Estimates for ideal, clean interfaces

Q: What does ML-r2SCAN+rVV10 give for a film of CdSnAs2(100) on PtGeSe(010)?
A: The work of separation is 0.9 J/m².

Task: estimate the ML-r2SCAN+rVV10 result for a film of TaB2(0001) on TaAs2(20-1).
Answer: work of separation 3.8 J/m²

Task: estimate the ML-r2SCAN+rVV10 result for a film of Cd(10-10) on V3B4(001).
Answer: work of separation 2.7 J/m²

Task: estimate the ML-r2SCAN+rVV10 result for a film of Ba2MgWO6(100) on LaGaO3(001).
Answer: work of separation 1.5 J/m²

Q: What does ML-r2SCAN+rVV10 give for a film of polar orthorhombic ZrO2(110) on ZrS3(001)?
A: The work of separation is 0.6 J/m².

Q: What does ML-r2SCAN+rVV10 give for a film of SrSn(001) on K3As(0001) (remark: this method failed a lab check: work of separation)?
A: The work of separation is 0.4 J/m².

Task: estimate the ML-r2SCAN+rVV10 result for a film of CoSi(100) on CsCuO(100) (remark: this method failed a lab check: work of separation).
Answer: work of separation 1 J/m²

Task: estimate the ML-r2SCAN+rVV10 result for a film of HoHg(100) on Y2Ti2O7(100) (remark: this method failed a lab check: work of separation).
Answer: work of separation 2.5 J/m²

Q: What does ML-r2SCAN+rVV10 give for Pm-3m YPt3(100) on I41/amd BaCu2O2(001) (remark: this method failed a lab check: work of separation)?
A: The work of separation is 2.3 J/m².

Task: estimate the ML-r2SCAN+rVV10 result for Fm-3m Au(110) on Fd-3m LaMg2(111).
Answer: work of separation 3.3 J/m²

Task: estimate the ML-r2SCAN+rVV10 result for a film of NaScO2(0001) on Cs2PtC2(11-20).
Answer: work of separation 0.7 J/m²

Task: estimate the ML-r2SCAN+rVV10 result for a film of ZrSi(010) on HfH2(112).
Answer: work of separation 2.3 J/m²

Task: estimate the ML-r2SCAN+rVV10 result for a film of TaSb2(001) on BaAg2(011).
Answer: work of separation 1.4 J/m²

Task: estimate the ML-r2SCAN+rVV10 result for a film of Ni2In3(0001) on ZrSe2(0001) (remark: this method failed a lab check: work of separation).
Answer: work of separation 0.6 J/m²

Task: estimate the ML-r2SCAN+rVV10 result for a film of LaRu2(111) on CdF2(110) (remark: this method failed a lab check: work of separation).
Answer: work of separation 1.9 J/m²

Task: estimate the ML-r2SCAN+rVV10 result for a film of V5Si3(100) on Ag2O3(010) (remark: this method failed a lab check: work of separation).
Answer: work of separation 8.2 J/m²

Q: What does ML-r2SCAN+rVV10 give for a film of TiN(100) on YIr2(110)?
A: The work of separation is 2.6 J/m².

Task: estimate the ML-r2SCAN+rVV10 result for a film of ZnGa2O4(100) on Pb2OClF(010).
Answer: work of separation 1 J/m²

Task: estimate the ML-r2SCAN+rVV10 result for a film of Bi(0001) on CaGa4O7(20-1) (remark: this method failed a lab check: work of separation).
Answer: work of separation 0.5 J/m²

Q: What does ML-r2SCAN+rVV10 give for a film of Ba2NF(10-14) on AlGaAs2(001) [zincblende (100)]?
A: The work of separation is 1.4 J/m².

Q: What does ML-r2SCAN+rVV10 give for R-3m PdCoO2(01-15) on P42/mnm TaO2(110)?
A: The work of separation is 2.6 J/m².

Task: estimate the ML-r2SCAN+rVV10 result for a film of RbI(110) on monoclinic BiVO4(010).
Answer: work of separation 0.4 J/m²

Task: estimate the ML-r2SCAN+rVV10 result for Fm-3m ThN(100) on I-42m Cu2CdGeTe4(110) (remark: this method failed a lab check: work of separation).
Answer: work of separation 1.9 J/m²

Task: estimate the ML-r2SCAN+rVV10 result for a film of Hf5Si3(0001) on WSi2(110).
Answer: work of separation 3.8 J/m²

Task: estimate the ML-r2SCAN+rVV10 result for P6/mmm YGa2(0001) on Pm-3m CsAu(110) (remark: this method failed a lab check: work of separation).
Answer: work of separation 1.3 J/m²

Q: What does ML-r2SCAN+rVV10 give for P63/mcm Hf5Si3(0001) on Fm-3m Co2FeAl(111)?
A: The work of separation is 4.4 J/m².

Q: What does ML-r2SCAN+rVV10 give for a film of TiSi2(010) [Cmcm] on RbAlF4(111) (remark: this method failed a lab check: work of separation)?
A: The work of separation is 1 J/m².

Task: estimate the ML-r2SCAN+rVV10 result for P63/mmc VP(10-10) on Pnnm RuSb2(101) (remark: this method failed a lab check: work of separation).
Answer: work of separation 1.8 J/m²

Task: estimate the ML-r2SCAN+rVV10 result for La(001) on top of ZnO(10−10) (remark: this method failed a lab check: a work of adhesion's change between two substrates).
Answer: work of separation 1.9 J/m²

Task: estimate the ML-r2SCAN+rVV10 result for W(110) on top of ScN(001) (remark: this method failed its lab check).
Answer: work of separation 2.4 J/m²

Q: What does ML-r2SCAN+rVV10 give for R-3c AlF3(01-12) on Fddd Ag2SO4(011)?
A: The work of separation is 0.3 J/m².

Q: What does ML-r2SCAN+rVV10 give for a film of KTbS2(0001) on K2SnCl6(100)?
A: The work of separation is 0.5 J/m².